## PbRb2O3 [#193]
ML-r2SCAN results
centroid of the phonon DOS: 217 1/cm

## NaAgBaGeS4 [I-4]
ML-r²SCAN + spin-orbit coupling results
spin splitting of the valence band: 0.00 meV

## MnSiF6 [P21/c]
ML-r²SCAN+U results
hole DOS effective mass: 16.9 m0

## Sr2Mg3Au2 [C2/m]
ML-r2SCAN results
Im ε_inter at ħω = 3 eV: 4.71